formula; space group; theory; estimated least direct gap slope with log volume [eV]
sodium manganese dioxide (NaMnO2); C2/m; ML-r2SCAN+U; 1.60
As1 O8 V1 Y2; I-4m2; ML-r2SCAN+U; -1.91